Surrogate-model predictions

Rh(111) coating on Sn-ended Zr2SnC(0001) by ML-r²SCAN+rVV10 (remark: this method has passed no lab check, and failed one on pairs that react) -> ideal work of separation (W_sep) 3.8 J/m2
MoTe2(0001) (P6_3/mmc) grown on ZnPdF6(0001) (R-3) by ML-r²SCAN+rVV10 -> separation work 0.5 J/m2
TiAl(101) coating on TiO2-ended BaTiO3(001) by ML-r²SCAN+rVV10 (remark: this method failed a lab check: a work of adhesion's change between two substrates) -> ideal work of separation (W_sep) 2.3 J/m2
ZrTe2(0001) (P-3m1) grown on IrO2(101) (P4_2/mnm) by ML-r²SCAN+rVV10 -> separation work 0.5 J/m2
P42/mmc PtS(100) on R-3m Sb2Te2Se(0001) by ML-r²SCAN+rVV10 -> separation work 0.9 J/m2
BaTe(100) (Fm-3m) grown on NiTiO3(10-11) (R-3) by ML-r²SCAN+rVV10 -> separation work 0.9 J/m2
YGa2(11-20) (P6/mmm) grown on ScTaO4(010) (P2/c) by ML-r²SCAN+rVV10 (remark: this method failed a lab check: work of separation) -> separation work 1 J/m2
Pnma TiB(001) on Pm-3m Ti3AlN(100) by ML-r²SCAN+rVV10 -> separation work 5.9 J/m2
Ru(0001) (P6_3/mmc) grown on Ti3SiC2(0001) (P6_3/mmc) by ML-r²SCAN+rVV10 -> separation work 5.5 J/m2
Pnma Co2Si(100) on Fm-3m SnTe(100) by ML-r²SCAN+rVV10 (remark: this method failed a lab check: work of separation) -> separation work 2.6 J/m2
TiAl3(001) (I4/mmm) grown on FeSe2(101) (Pnnm) by ML-r²SCAN+rVV10 (remark: this method failed a lab check: work of separation) -> separation work 2.3 J/m2
ScB2(11-20) (P6/mmm) grown on BiVO4(010) (Pbcn) by ML-r²SCAN+rVV10 (remark: this method failed a lab check: work of separation) -> separation work 2.2 J/m2